Q: What does ML-r2SCAN+D3 give for Sb41Se59 glass (remark: a learned potential made the glass)?
A: The formation energy E_f is -0.2 eV atom⁻¹.

Task: estimate the ML-r2SCAN+rVV10 result for (B2O3)0.639(TiO2)0.361 glass (remark: a learned potential made the glass).
Answer: Young's modulus E 44 GPa

Task: estimate the ML-r2SCAN with HSE06 band edges result for magnesium-site lithium (Li_Mg) in Ba3MgSb2O9 in P6_3/mmc (remark: further charges may be stable).
Answer: acceptor ionization energy (0/-) 0.8 eV

Task: estimate the ML-r²SCAN result for Si0.91Mg0.09O1.228N0.454 glass (remark: a learned potential made the glass).
Answer: formation energy E_f -2.3 eV atom⁻¹

Q: What does an ML model of a dielectric-dependent hybrid + spin-orbit coupling give for Pb0.5Sr0.5SnO3/LaScO3 (substrate: SrTiO3(001)) (remark: this method failed a lab check)?
A: The CBO (second layer − the first layer) is 2.3 eV.

Task: estimate the ML-DD-r2SCANH with spin-orbit coupling result for hafnium germanate in P2/c.
Answer: predicted energy band gap 6.8 eV

Task: estimate the ML-HSE06 result for sulfur-site nitrogen (N_S) in Ag2HgSiS4 in Pc (remark: further charges may be stable).
Answer: acceptor ionization energy (0/-) 0.4 eV

Q: What does ML-r2SCAN+rVV10 give for Ge23Se63S14 glass (remark: a learned potential made the glass)?
A: The ΔEf is -0.1 eV atom⁻¹.

Task: estimate the ML-r²SCAN result for the Sr7Zn3Si8W2O34 (210) surface in P4/mmm.
Answer: specific surface energy 1.0 J m-2

Q: What does ML-r2SCAN with HSE06 band edges give for the LaNi5/c-BN (001) interface (remark: this method failed a lab check)?
A: The n-type Schottky barrier height is 3.8 eV.

Task: estimate the ML-r²SCAN result for K3NaRh2O6 in C2/m.
Answer: r2SCAN plasma frequency 0.7 eV

Q: What does ML-r2SCAN with HSE06's shift give for amorphous Ge28Se41Si31 (remark: a learned potential made the glass; this method failed a lab check)?
A: The predicted Tauc gap is 1.2 eV.

Q: What does ML-r²SCAN give for Sr6Li4Si2Ge3N12 in Cm?
A: The ε_inf is 4.8.

Q: What does ML-r2SCAN+U give for CsNa2MnO4 in I-42m?
A: The E_form is -1.8 eV atom⁻¹.

Q: What does ML-r2SCAN+rVV10 with HSE06 band edges give for interstitial H in Bi2Se3 in R-3m (in the growth that favours it most) (remark: further charges may be stable)?
A: The defect formation energy with EF halfway between the VBM and CBM is 1.1 eV.

Task: estimate the ML-r²SCAN result for Al5Zn2Sn2Mo2N13 in P3.
Answer: E_form -0.7 eV atom⁻¹

Task: estimate the ML-r²SCAN result for S in Cu at 700 K.
Answer: GB segregation free energy -1.0 eV

Task: estimate the ML-r²SCAN result for Sr2Ir3PdSb4 in P-4m2.
Answer: Drude plasma energy ħΩ_p 3.9 eV

Q: What does ML-r²SCAN give for Mg5OsCl4 in Pmmn?
A: The predicted energy band gap is 0.8 eV.

Q: What does ML-r²SCAN give for Al2WO6 in P3m1 (temperature: 300)?
A: The r2SCAN-BTE orientationally averaged lattice thermal conductivity at room temperature in the isotopically pure limit is 16 W/m-K.

Task: estimate the ML-r²SCAN result for HfTcN2 in Pnma.
Answer: incompressibility 289 GPa

Task: estimate the ML-RPBE result for the (023) surface of Sr2Ta2O7 in Cmcm.
Answer: RPBE Ead(H2O) -0.7 eV

Task: estimate the ML-r²SCAN result for Ca2Ag3Zr4Sn in P-4m2.
Answer: predicted energy band gap 0.0 eV

Task: estimate the ML model of the study of a defect (r2SCAN, against HSE06's band edges, with one trapped carrier's self-interaction removed) result for titanium-site copper (Cu_Ti) in barium metatitanate in P4mm (remark: further charges may be stable).
Answer: ΔEf of the defect at midgap under optimal growth conditions for its formation 0.2 eV